# ML estimates for known or invented materials

Q: What does ML-r2SCAN+U give for KMn3O6 in Cmcm?
A: The m_e*[001] is 5.1 mₑ.

Task: estimate the ML-r2SCAN+rVV10 and r2SCAN result for Ga2SiTe5 in #59.
Answer: highest longitudinal-optic (LO) polar mode frequency 382 cm^-1

Q: What does ML-DFT-r2SCAN give for Cu3CrMo2 in #123?
A: The DOS at E_F is 0.463 per eV per atom.

Q: What does ML-DFT-r2SCAN give for MoFeF in #12?
A: The C33 is 125 GPa.

Q: What does ML-DFT-r2SCAN give for CsGa2CuCl8 in #11?
A: The refractive index (RI) is 1.70.

Task: estimate the ML-DFT-r2SCAN result for CeZn3Co13Si3Ge6 in #166.
Answer: current spin polarisation P 25 %

Q: What does ML-r2SCAN shifted to the HSE06 gap give for ordered Gd2Si0.5Sn0.5O5 in #14?
A: The direct absorption edge (α = 10 μm⁻¹) is 6.19 eV.

Q: What does ML-DFT-r2SCAN give for Y2Pd3Ga4 in #64?
A: The B is 112 GPa.

Q: What does ML-DFT-r2SCAN give for K2ZnCu(NO2)6 in #69?
A: The estimated band-gap deformation potential dE_g/d ln V is 1.29 eV.

Q: What does ML-DFT-PBEsol give for Y6In2Te in #225?
A: The volume is 28.2 Å^3/atom.

Q: What does ML-r2SCAN+rVV10 give for K2SeCl4 in #139?
A: The frequency of the uppermost LO branch as q → 0 is 309 cm^-1.

Q: What does ML-r2SCAN+rVV10 give for AgGaSiSe4 in #82?
A: The m_e* in the ab plane is 0.207 mₑ.